However they are worded, all statements below give machine-learned estimates of the named method's results, not calculations or measurements. Some random noise has been added.

Here the binding energy of the complex (positive means attraction) for neutral pair from neutral constituents for the Cd-O pair (Cd<sub>Ca</sub>–O<sub>i</sub>) in fluorite CaF<sub>2</sub> is given by ML-DFT-HSE06 as about 1.0 eV.
For a system consisting of the Sn-on-Ge substitution sitting between the Pt3Si film and the Ge(111) surface (remark: an idealized interface), the ML-DFT-r2SCAN best-site segregation energy (interface minus semiconductor interior) is about -0.2 eV.
ML-DFT-r2SCAN segregation energy (final minus initial energy as the dopant leaves the semiconductor interior for the best interface site) for Mn at an interstitial site sitting between the AuAl2 (fluorite type) film and the Si(001) surface (remark: an idealized interface): -2.1 eV.
The table lists the ML-DFT-HSE06 complex binding energy (> 0 is attractive) for neutral defects for the C$_\text{Hf}$–Pt$_\text{i}$ center in zircon-type HfSiO$_{4}$ as 4.3 eV.
The value we adopt for the ML-r2SCAN+rVV10 relaxed work of separation of RuAl(110) on YOF(0001) with 1/2 ML of F where the two meet (remark: this method failed a lab check: a work of adhesion's change between two substrates) is about 0.4 J/m^2.
When Ag at an interstitial site at the interface of Ge(111) with an overlayer of Gd5Si3 (remark: an idealized interface) is treated with ML-DFT-r2SCAN, the interface segregation energy (referenced to the dopant inside the semiconductor, negative if the best interface site attracts it) is -2.80 eV.
ML-DFT-HSE06 predicts the binding energy (positive if they attract) (between neutral defects) for As_O-Cl_O in anatase TiO2 (No. 141) to be 2.4 eV.
Note on the interface between Cu(111) and NaTaO3(010) containing F at a dose of 5.6e14 cm^-2 (remark: not checked against measurements): separation energy per unit area (after relaxation, impurity kept on the side that minimizes the energy) with ML-DFT-r2SCAN is 0.7 J/m^2.
ML-DFT-r2SCAN | the CuZn(110)/Mo2C(111) interface after the addition of F at an areal density of 3.4 nm^-2 (remark: not checked against measurements) | relaxed adhesion energy (work per area to split the interface, minimized over which surface keeps the impurity) | 1.07 J/m^2
The separation energy per unit area (after relaxation, impurity kept on the side that minimizes the energy) for Cu(111) in contact with HfGeO4(001) across an interface containing 0.31 ML of B (remark: this method failed a lab check: a work of adhesion's change between two substrates), according to ML-r2SCAN+rVV10, is 1.40 J/m^2.
In the case of the Pd_i defect in the interfacial region of ScZn/Si(001) (remark: an idealized interface), the interfacial segregation energy (energy at the preferred interface site, taking the semiconductor interior as zero) from ML-DFT-r2SCAN is about -2.6 eV.
In the ML-r2SCAN+rVV10 description of TiN(001) deposited over H at an areal density of 8.0 nm^-2 on ReB2(11-20) (remark: this method has passed no lab check, and failed one on pairs that react), the work of separation is 1.4 J/m^2.
The ML-DFT-HSE06 prediction for the complex binding energy (positive means attraction) for neutral pair from neutral constituents of a Se–Cd defect pair (Se_{O}–Cd_{Y}) in cubic Y2O3 is about 1.5 eV.
